A fitted model's guesses for known or invented materials (not first-principles results):

Al₆GaIn₆Sr₅ (P-1, No. 2) / ML-DFT (r2SCAN) / ν: 0.254